Predictions of a model fitted to DFT for possibly hypothetical materials (not simulated directly)

compound & space group & theory & predicted energy band gap [eV] \\
\hline
LiTiPd & P4/nmm & ML-r²SCAN & 0.00 \\
Ti4Al5Fe4B2Mo3 & P-1 & ML-r²SCAN & 0.00 \\